Surrogate-model predictions for known or invented materials

With ML-r2SCAN meta-GGA, we obtain for Mn$_{2}$CuScO$_{5}$ (Ima2, No. 46) (300 K) a heat capacity weighted anharmonic linewidth percent of frequency of 3.7.
Calculations on Na$_{4}$SnSb$_{2}$S (I$\bar{4}$2m, No. 121) with ML-r2SCAN+rVV10 and r2SCAN yield an electron polaron mass of 0.25 m_e.
Calculations on In2Ta3S6 (P-6m2) with ML-r2SCAN+rVV10 yield an interband ε2 (1.5 eV) of 5.8.
With ML-r2SCAN meta-GGA, we obtain for YCuH$_{4}$ (P4/nbm, No. 125) an electron mass (in the ab plane) of 0.5 m_e.
With ML-r2SCAN meta-GGA, we obtain for Ba2Mg12Zn3Ga (Cmmm) an elastic constant (C44) of 27 GPa.
Calculations on Y2Th3CoPd8Pt4 (C2/m) with ML-r2SCAN meta-GGA yield a rms Fermi velocity of 3.9 ×10⁵ m/s.
Calculations on RbNiBiS$_{3}$ (P6$_{3}$/mmc, No. 194) with ML-HSE06+D3 yield an estimated least direct gap of 2.2 eV.
Calculations on Cs2LiRuCl6 (P-3m1) with ML-r2SCAN+rVV10 shifted to the HSE06 gap yield a refractive index at 589 nm of 1.9.
With ML-r2SCAN meta-GGA, we obtain for NiIrGe$_{4}$ (Fmm2, No. 42) an interband ε2 (0.5 eV) of 59.
With ML-r2SCAN+U, we obtain for the (101) surface of Sr2PS4 (I41/amd) an estimated gap at face of 1.9 eV.
With ML-r2SCAN meta-GGA, we obtain for CaLaPd$_{2}$ (P2$_{1}$/m, No. 11) an interband ε2 (1.25 eV) of 21.
With ML-r2SCAN meta-GGA, we obtain for BaSr$_{2}$RuO$_{5}$ (Immm, No. 71) a vibrational free energy (50 K) of 50 meV/atom.
Calculations on MnNbO$_{4}$ (I4$_{1}$md, No. 109) with ML-r2SCAN meta-GGA yield an elastic constant (C11) of 411 GPa.
With ML-r2SCAN+rVV10, we obtain for ScSb (P4/mmm, No. 123) a density of 5.7 g/cm³.
With ML-r2SCAN meta-GGA, we obtain for In$_{2}$SiBr$_{2}$ (R$\bar{3}$m, No. 166) a Young's modulus of 23 GPa.
Calculations on Ge on Ga's site in Sr3Ga2O6 (I4/mmm) with ML-DD-RSH-CAM (remark: further charges may be stable) yield a transition level below conduction band (+1/0) of 0.4 eV.